Neural-network predictions for real and hypothetical materials:

ML-r²SCAN gives glassy GeSiTe (atomic ratio Ge:Si:Te = 33:16:51) (remark: a learned potential made the glass) a zero-frequency dielectric constant of 20.1. ML-r²SCAN predicts that Mg2NbN3 (Cmcm) has a formation energy from the elements of -1.15 eV atom⁻¹. ML-r²SCAN+rVV10 predicts that a film of Pt(111) on CuAlO2(01−12) (delafossite type) (remark: this method failed a lab check) has an interface separation energy of 1.36 J/m^2. ML-r²SCAN+rVV10 with HSE06 band edges predicts that indium incorporated on the molybdenum sublattice in Mo3Te2Se4 (No. 187) (remark: further charges may be stable) has a (0/-) acceptor level above the valence band of 0.54 eV. ML-r²SCAN+rVV10, quasi-harmonic to first order predicts that Al2SbAs (P-4m2) has a mean linear thermal expansion coefficient at 300 K from r2SCAN of 4.4 10⁻⁶/K. ML-r²SCAN+rVV10 gives Im-3m Na(100) on Fm-3m Li2S(111) (remark: this method failed a lab check) a work of separation per unit area of 0.21 J/m^2. ML-r²SCAN+rVV10 with HSE06 band edges predicts that orthorhombic Ni2Si(101) on a tetragonal ZnF2(100) substrate (remark: this method failed a lab check) has a Schottky barrier to the conduction band of 1.69 eV. ML-r²SCAN with HSE06 band edges gives a barium-on-germanium antisite defect in Ba6Sn2GeO9 (No. 164) (remark: further charges may be stable) a (+/0) donor level above the valence band of 0.23 eV. ML-r²SCAN gives KHCO2 (No. 52) an average electron effective mass of 2.51 m_0. ML-r²SCAN gives a CoNiPd4(310) slab (No. 12) a work function of 4.83 eV. ML-r²SCAN+rVV10 with HSE06 band edges predicts that monolayer ZrS2 in contact with Mg(10-10) (remark: this method failed a lab check) has a Schottky barrier to the conduction band of 0.33 eV. ML-r²SCAN+rVV10 predicts that glassy Zr–Zn–O (27.5 at.% Zr, 8.7 at.% Zn and 63.8 at.% O) (remark: a learned potential made the glass) has a material density of 5.55 g/cm³. ML-r²SCAN gives a neutral rhodium vacancy in Ca3In3Ga2Rh (No. 38) (Rh-rich limit) an E_f of 1.87 eV. ML-GGA-PBEsol predicts that Ho2Zr6Ta4C11 (Pmmm) has a bulk elastic modulus of 230 GPa. ML-r²SCAN+rVV10 predicts that a film of cubic YSe(100) on cubic CoSi2(111) (remark: this method failed a lab check) has a work of separation per unit area of 2.01 J/m^2. ML-r²SCAN gives Sr2Cu(HPO3)2(PO3)2 (No. 2) (remark: without LO-TO splitting) a highest Γ-point phonon frequency of 2473 cm^-1. ML-r²SCAN gives Ba2Si6IrRh (No. 107) a bulk elastic modulus of 93 GPa. ML-r²SCANh gives KZn15Ga16Te16S16 (No. 14) a formation energy from the elements of -0.71 eV atom⁻¹. ML-r²SCAN predicts that Ti3Pd2Ge3 (No. 63) has a formation energy from the elements of -0.62 eV atom⁻¹. ML-HSE06 gives a Na15Al3S4O8(001) slab (No. 59) (from the bulk band edges) an ionisation energy of 3.64 eV. an ML model of a learned potential predicts that glassy InGeTeS (atomic ratio In:Ge:Te:S = 24:9:53:14) has a mass density ρm of 5.26 g/cm³. ML-HSE06 predicts that BaZn2O3 (P212121) has a predicted bandgap of 3.48 eV. ML-r²SCAN+U predicts that La6Cr4Fe3SiO21 (Cmc21) (remark: without LO-TO splitting) has a highest Γ-point phonon frequency of 841 cm^-1. ML-r²SCAN+rVV10 gives a film of tetragonal BaTiO3(100) on tetragonal Bi2O2Se(103), lattice match 2 (remark: this method failed a lab check) a work of separation per unit area of 1.24 J/m^2. an ML model of a learned potential gives amorphous Al52Sb48 oxynitride with 17% N a mass density ρm of 4.30 g/cm³. ML-r²SCAN gives HoWCo4 (No. 55) (remark: without LO-TO splitting) a highest Γ-point phonon frequency of 319 cm^-1. ML-r²SCAN+rVV10 gives CaCdTe2 (No. 160) an average linear thermal expansion coefficient at 300 K of 4.6 10⁻⁶/K. ML-r²SCAN predicts that Zr2Ti2CrRh3 (No. 71) has a Drude plasma frequency of 3.38 eV. ML-r²SCAN predicts that Ni3Ge (Pm-3m) (remark: without LO-TO splitting) has a highest Γ-point phonon frequency of 293 cm^-1. ML-r²SCAN+U gives a MnSn2F6(111) slab (No. 3) an ionisation energy of 6.02 eV. ML-r²SCAN+rVV10 predicts that glassy GeSi2As2 (remark: a learned potential made the glass) has an elastic modulus of 69 GPa. ML-r²SCAN+rVV10 with HSE06 band edges predicts that Pmn21 Cu2CdGeS4(110) on Cc Cu2GeS3(010) has a VBO (Cu2CdGeS4 relative to Cu2GeS3) of -0.39 eV.